ML-r2SCAN+rVV10 predicts that 1L WSe₂ supported on Ti(112̄0) has an energy per unit area to separate the interface into unrelaxed slabs of 1.73 J/m².

ML-r2SCAN with hybrid band edges predicts that the HfGeO₄/4H-SiC interface (remark: a learned potential made the glass; this method failed a lab check) has a ΔEc (barrier for electrons) of 0.59 eV.

ML-r2SCAN+rVV10 gives Al8In7BiSe24 [C2/m] a ΔHf of -0.78 eV per atom.

ML-r2SCAN+U and HSE06 gives Er2Mn4AlV3O18 [P21/c] a static k value of 14.0.

ML-HSE06 hybrid DFT gives Sr₈Bi₂S [Pmmn, No. 59] a predicted band gap of 0.00 eV.

ML-r2SCAN+rVV10 gives Ag₂AlBSe₄ [I4̄, No. 82] an effective mass of a hole (m*h) of 0.98 m₀.

ML-r2SCAN meta-GGA gives amorphous La-Si-O-N (cation ratio La:Si = 54:46, N/(N+O) = 0.28) (remark: a learned potential made the glass) a per-atom formation energy of -2.82 eV per atom.

ML-HSE06+SOC predicts that In0.8125Ga0.1875As0.3125P0.6875/CdSe on CdSe(001) (remark: this method failed a lab check) has a CBM of CdSe relative to In₀.₈₁₂₅Ga₀.₁₈₇₅As₀.₃₁₂₅P₀.₆₈₇₅ of -0.04 eV.

ML-r2SCAN+rVV10 gives Zn2SnSiAs4 [I-42m] a Tr(κL)/3 of the isotopically pure material at 300 K (BTE, r2SCAN functional) of 18.5 W/m·K.

ML-r2SCAN+rVV10 with HSE06 band edges gives 1L WSe₂ supported on HfTe₂ (remark: this method failed a lab check) an electron injection barrier of 1.35 eV.

ML-HSE06, on the structure from r2SCANh predicts that SrSnTiO₅ [C2/c, No. 15] has a HSE06 electronic dielectric constant of 3.86.

ML-r2SCAN meta-GGA predicts that LiCuGa₂Se₄ [I4̄, No. 82] (remark: without LO-TO splitting) has an ω_max(Γ) of 351 1/cm.

ML-r2SCAN meta-GGA predicts that LiAl₈Cu₃NiPt₂₇ [P6̄, No. 174] has a predicted band gap of 0.00 eV.

ML-r2SCAN meta-GGA predicts that Cs2K12Se7 [P-6] has a bulk modulus K of 16.9 GPa.

an ML model of a learned potential predicts that amorphous Al93Sr7 oxynitride with 33% N has a ρ of 3.14 g/cm3.

ML-r2SCAN meta-GGA predicts that SrCuCrSe3 [Cmcm] (remark: without LO-TO splitting) has an ω_max(Γ) of 245 1/cm.

ML-r2SCAN meta-GGA predicts that Sr₂Au₂Zn [C2/m, No. 12] has a bulk modulus K of 44.6 GPa.

ML-r2SCAN with HSE06 band edges predicts that the Ge(100)–TiC interface (remark: this method failed a lab check) has an electron injection barrier of 0.43 eV.

ML-r2SCAN meta-GGA gives the AlGaSb₂(001)–CoAl interface an interfacial energy γ of 1.23 J/m².

ML-r2SCAN with HSE06 band edges predicts that In on Ho's site in BaHo2In2O7 [P42/mnm] (in the growth that favours it most) (remark: further charges may be stable) has a defect formation energy with EF halfway between the VBM and CBM of 0.33 eV.

ML-r2SCAN meta-GGA predicts that Au at infinite dilution in ruthenium [P6₃/mmc, No. 194] has a ΔH_sol (elemental solute reference) of 1.45 eV.

ML-HSE06+SOC predicts that GaAs0.3125P0.5625Sb0.125/Ge on Si0.75Ge0.25(110) (remark: this method failed a lab check) has a VBM of GaAs₀.₃₁₂₅P₀.₅₆₂₅Sb₀.₁₂₅ relative to Ge of -0.65 eV.

ML-r2SCAN with HSE06 band edges gives Na on Zn's site in ZnAlAsS [R3m] (in the growth that favours it most) (remark: further charges may be stable) a defect formation energy with EF halfway between the VBM and CBM of 0.89 eV.

ML-r2SCAN, quasi-harmonic to first order predicts that Li₃Na₂F₄ [P3m1, No. 156] has a mean linear thermal expansion coefficient at 300 K from r2SCAN of 30.2 ppm/K.

ML-HSE06+SOC gives the In₀.₆₈₇₅Ga₀.₃₁₂₅As₀.₈₁₂₅P₀.₁₈₇₅/In₀.₄₃₇₅Al₀.₄₃₇₅Ga₀.₁₂₅As₀.₁₈₇₅P₀.₈₁₂₅ interface, pseudomorphic on InP(001) (remark: this method failed a lab check) a VBM of In₀.₆₈₇₅Ga₀.₃₁₂₅As₀.₈₁₂₅P₀.₁₈₇₅ relative to In₀.₄₃₇₅Al₀.₄₃₇₅Ga₀.₁₂₅As₀.₁₈₇₅P₀.₈₁₂₅ of 0.36 eV.

ML-r2SCAN meta-GGA gives YBi3Ti3O12 [Pc] (at 300 K) a lattice thermal conductivity κl in the absence of isotopic disorder of 1.40 W/m·K.

ML-r2SCAN meta-GGA predicts that the (102) surface of Fe3Ti2Si4 [P21/c] has a surface energy γ of 2.05 J/m².

ML-r2SCAN+rVV10 predicts that Li2La6PuTl9Te18 [P1] (at 300 K) has a lattice thermal conductivity κl in the absence of isotopic disorder of 0.40 W/m·K.

ML-r2SCAN meta-GGA gives Sr₂PbF₈ [C2/m, No. 12] an electron effective mass of 1.08 m₀.

ML-HSE06 hybrid DFT gives Ba₂CrMn₂V₂O₂ [I4/mmm, No. 139] a predicted band gap of 0.00 eV.

ML-r2SCAN+rVV10 predicts that a (101̄2) slab of PGe₃ [P6₃/mcm, No. 193] has a surface energy γ of 0.83 J/m².

ML-r2SCAN with HSE06 band edges predicts that Ti5Sn3 on GaSb(001) (remark: this method failed a lab check) has an electron injection barrier of 0.44 eV.